Learned estimates of DFT results for materials that may not exist:

When Ba2NaPt (P4mm, #99) is calculated with ML-DFT-r2SCAN, the solar absorptance at zero transmittance is 49.6 %.
We ran ML-DFT-r2SCAN on Ba2Mg3Al4Ga (Cmmm, #65) and found that its solar absorptance at zero transmittance is 39.5 %.
We ran ML-DFT-r2SCAN on MgAgAlSn (Cm, #8) and found that its solar absorptance at zero transmittance is 32.9 %.
We ran ML-DFT-r2SCAN on CaTi2Ir2 (I4/mmm, #139) and found that its solar absorptance at zero transmittance is 51.5 %.
When LaRh2Ni9 (R-3m, #166) is calculated with ML-DFT-r2SCAN, the solar absorptance at zero transmittance is 33.7 %.
When Mg8Zn2Si (C2/m, #12) is calculated with ML-DFT-r2SCAN, the solar absorptance at zero transmittance is 24.6 %.
When Nb3Fe2Ir8Rh4Pb (Cmc21, #36) is calculated with ML-DFT-r2SCAN, the solar absorptance at zero transmittance is 37.3 %.
We ran ML-r2SCAN+rVV10 on CaAuSb2 (P4/nmm, #129) and found that its solar absorptance at zero transmittance is 33.6 %.
We ran ML-DFT-r2SCAN on ScNb2Pd6 (C2/m, #12) and found that its solar absorptance at zero transmittance is 42.5 %.
When PtSc3P2 (P63/mmc, #194) is calculated with ML-DFT-r2SCAN, the solar absorptance at zero transmittance is 54.4 %.
We ran ML-DFT-r2SCAN on Sc3Au2Zn4 (C2/m, #12) and found that its solar absorptance at zero transmittance is 39.7 %.
We ran ML-DFT-r2SCAN on Sc5P4O (I4, #79) and found that its solar absorptance at zero transmittance is 62.4 %.
We ran ML-r2SCAN+rVV10 on Pt2CuLa6 (P-31m) and found that its solar absorptance at zero transmittance is 36.4 %.
When Hf6Ru5Si (Immm, #71) is calculated with ML-DFT-r2SCAN, the solar absorptance at zero transmittance is 45.0 %.
We ran ML-DFT-r2SCAN on Ti5WPd4 (P4/mmm, #123) and found that its solar absorptance at zero transmittance is 39.4 %.
When Y2Zn5Al (Cmcm, #63) is calculated with ML-DFT-r2SCAN, the solar absorptance at zero transmittance is 38.6 %.
When Ca2YHf3Zn3AgRu2 (P3m1) is calculated with ML-DFT-r2SCAN, the solar absorptance at zero transmittance is 43.8 %.
We ran ML-DFT-r2SCAN on Co4PdS8 (C2/m, #12) and found that its solar absorptance at zero transmittance is 53.4 %.
We ran ML-DFT-r2SCAN on Mg8Hf2Au (C2/m, #12) and found that its solar absorptance at zero transmittance is 33.4 %.
When Cu2F5 (C2/c, #15) is calculated with ML-DFT-r2SCAN, the solar absorptance at zero transmittance is 73.9 %.
When YPd4Sn6 (I-42m, #121) is calculated with ML-DFT-r2SCAN, the solar absorptance at zero transmittance is 37.8 %.
We ran ML-DFT-r2SCAN on Pd4AgBi (C2/c, #15) and found that its solar absorptance at zero transmittance is 36.0 %.
We ran ML-r2SCAN+rVV10 on RbNp2Se6 (Immm, #71) and found that its solar absorptance at zero transmittance is 70.9 %.
We ran ML-DFT-r2SCAN on Ga2C (Fd-3m, #227) and found that its solar absorptance at zero transmittance is 44.0 %.